{"compound": "SrScPaCrO8", "space_group": "P-1, no. 2", "method": "ML-r²SCAN+U", "ΔEf [eV/atom]": -3.08}